ML-r²SCAN+rVV10 predicts that a Pa$_3$Sn$_2$O$_3$(103) slab (I4/mmm) has a vacuum work function of 3.41 eV. ML-DFT (r2SCAN) predicts that the (110) surface of KAs4O8 (I4/m) has a vacuum work function of 4.36 eV.